These calculated values have been blurred a little, so none is exact

[approximate HSE06 hybrid DFT] hafnium oxide [Pca21, orthorhombic], Si_{Hf}–O_{i} complex: (0/−2) CTL above the VBM = 2.5 eV